These calculated values have been blurred a little, so none is exact.

[approximate r²SCAN+rVV10 with HSE06 band edges] The n-type Schottky barrier height for tetragonal Ni3P(110)/tetragonal PbTiO3(100) (remark: this method failed a lab check: a barrier's change between two metals on one substrate) is 0.9 eV.
This section concerns cubic ScAl3(110)/triclinic HfZrO4(101) [baddeleyite (-101)] (remark: this method failed a lab check: a barrier's change between two metals on one substrate), whose n-type Schottky barrier height in approximate r²SCAN+rVV10 with HSE06 band edges is 1.22 eV.
If you need the n-type Schottky barrier height for RuB2 on 4H-SiC(0001) (remark: this method failed its lab check), approximate r²SCAN with HSE06 band edges gives about 1.9 eV.
Result for the interface between Er3Si5 and Si(001), with segregated Hf (remark: this method failed its lab check; 4f levels left out), approximate r²SCAN with HSE06 band edges level, n-type Schottky barrier height: about 0.20 eV.
Note on fcc Pt(100)/α-SrBr2(001) (remark: this method failed a lab check: a barrier's change between two metals on one substrate): n-type Schottky barrier height with approximate r²SCAN+rVV10 with HSE06 band edges is about 3.19 eV.
Note that the approximate r²SCAN+rVV10 with HSE06 band edges n-type Schottky barrier height for pyrite-type PdAs2(110)/cubic HfO2(110) (remark: this method failed a lab check: a barrier's change between two metals on one substrate) is 1.52 eV.
The approximate r²SCAN+rVV10 with HSE06 band edges functional places the n-type Schottky barrier height for pyrite-type PdAs2(100)/tetragonal Cu2WS4(001) (remark: this method failed a lab check: a barrier's change between two metals on one substrate) at about 0.65 eV.
For the interface between PdIn and Ge(110) (remark: this method failed its lab check), the n-type Schottky barrier height expected from approximate r²SCAN with HSE06 band edges is 0.65 eV.
[approximate r²SCAN+rVV10 with HSE06 band edges] The n-type Schottky barrier height for tetragonal NbAs(103)/perovskite YScO3(100) (remark: this method failed a lab check: a barrier's change between two metals on one substrate) is about 2.64 eV.
